Estimates for ideal, clean interfaces

[surrogate r2SCAN+rVV10] cubic Ca(111) on a L12 VIr₃(111) substrate: W_sep = 2.84 J/m2
[surrogate r2SCAN+rVV10] MAX-phase Ti₂GaN(0001) on a hexagonal BeO(101̄0) substrate (remark: this method failed a lab check: work of separation): W_sep = 1.72 J/m2
[surrogate r2SCAN+rVV10] bcc Li(100) on a tetragonal Hf₅Te₄(110) substrate: W_sep = 0.93 J/m2
[surrogate r2SCAN+rVV10] rutile RuO₂(110) on a tetragonal LaOCl(001) substrate (remark: this method failed a lab check: work of separation): W_sep = 0.51 J/m2
[surrogate r2SCAN+rVV10] α-W(110) on a hexagonal AuSn(101̄1) substrate: W_sep = 3.03 J/m2
[surrogate r2SCAN+rVV10] interface between Ga(010) and B-terminated aluminium diboride-type MgB₂(101̄4) (remark: this method has passed no lab check, and failed one on pairs that react): W_sep = 1.76 J/m2
[surrogate r2SCAN+rVV10] rhombohedral Cs₂O(0001) on a cubic AlAs(111)B substrate: W_sep = 0.54 J/m2
[surrogate r2SCAN+rVV10] chalcopyrite CaGeN₂(110) on a rhombohedral BaTiF₆(011̄2) substrate: W_sep = 0.81 J/m2
[surrogate r2SCAN+rVV10] rhombohedral KLaTe₂(101̄4) on a cubic AgSbF₆(100) substrate: W_sep = 0.93 J/m2
[surrogate r2SCAN+rVV10] I4/mcm CuAl2(211) on R-3m BaGeF6(01-12) (remark: this method failed a lab check: work of separation): W_sep = 0.79 J/m2
[surrogate r2SCAN+rVV10] fcc Pd(100) on a hexagonal InN(101̄0) substrate (remark: this method failed a lab check: work of separation): W_sep = 2.55 J/m2
[surrogate r2SCAN+rVV10] eulytite-type Bi₄Ge₃O₁₂(110) on an orthorhombic YAlO₃(100) substrate: W_sep = 1.7 J/m2
[surrogate r2SCAN+rVV10] AlB2-type ThNi₂(0001) on a cubic GaN(111)A substrate (remark: this method failed a lab check: work of separation): W_sep = 4.2 J/m2
[surrogate r2SCAN+rVV10] tetragonal Ta₃B₂(111) on a tetragonal Sn(110) substrate: W_sep = 2.71 J/m2
[surrogate r2SCAN+rVV10] hexagonal PbI₂(0001) on a hexagonal SrP(101̄0) substrate: W_sep = 0.61 J/m2
[surrogate r2SCAN+rVV10] trigonal Tm₂O₂S(0001) on a rhombohedral B(101̄1) substrate: W_sep = 2.56 J/m2